Every entry in this file is a machine-learned estimate of what the listed functional would return, not a calculated or measured result. Some random noise has been added.

We consider the Ni interstitial at the Ge(001) face beneath a layer of TaN (rock salt) (remark: an idealized interface), for which the surrogate r2SCAN dopant segregation energy (best interface site relative to the semiconductor interior, negative if the interface is preferred) is about -1.76 eV.
Our surrogate r2SCAN estimate of the relaxed work of adhesion for S-ended Ti2SC(0001) (211 MAX structure) coated with Pd(111), with 9.7 atoms/nm² of B at the boundary (remark: not checked against measurements) is about 1.2 J/m2.
At the surrogate HSE06 level, the neutral binding energy (referenced to the two isolated neutral defects, positive if pairing is favoured) for an interstitial Pt atom directly beside an extra Al atom between lattice sites in fluorite CaF2 is 1.8 eV.
We consider the Be/Si(110) heterointerface hosting one C atom in place of a host Si atom (remark: an idealized interface), for which the surrogate r2SCAN best-site segregation energy (interface minus semiconductor interior) is -0.8 eV.
